Surrogate-model predictions

ML-hybrid DFT (HSE06) run on hexagonal La2O3 (P-3m1), Al on La's site next to Sc on La's site finished: Eb for Al(La)^{0} + Sc(La)^{0} -> (Al(La)–Sc(La))^{0} (energy cost of separating the pair) = 0.2 eV
ML-estimated hybrid DFT (HSE06) run on 4H-silicon carbide (P63mc), complex of O in an interstitial position and Be in an interstitial position finished: Eb for neutral defects (energy cost of separating the pair) = 2.09 eV
surrogate hybrid DFT (HSE06) run on hafnium silicate (I41/amd), complex of a N-on-O substitution and an As-on-O substitution finished: Eb for As(O)^{2+} + N(O)^{0} -> (As(O)–N(O))^{2+} (energy cost of separating the pair) = 2.88 eV
estimated hybrid DFT (HSE06) run on m-hafnium oxide, complex of a Hf vacancy and a Be-on-Hf substitution finished: Eb for Be(Hf)^{2-} + V(Hf)^{3-} -> (Be(Hf)–V(Hf))^{5-} (energy cost of separating the pair) = 0.03 eV